Surrogate-model predictions

| crystal | symmetry | system | theory | result |
|---|---|---|---|---|
| GaAs | F-43m | Sn_int carrying total charge +4, zinc-blende | ML-predicted r2SCAN | migration barrier 1.91 eV |
| SnO2 | P42/mnm | migration of interstitial S, rutile, charge -2 | estimated r2SCAN | diffusion barrier 0.4 eV |
| Sc2O3 | Ia-3 | migration of interstitial palladium, bixbyite, charge +1 | ML-predicted r2SCAN | hopping barrier for long-range diffusion 1.04 eV |
| 4H-SiC | - | Ru interstitial in the +4 charge state | estimated r2SCAN | migration barrier 3.09 eV |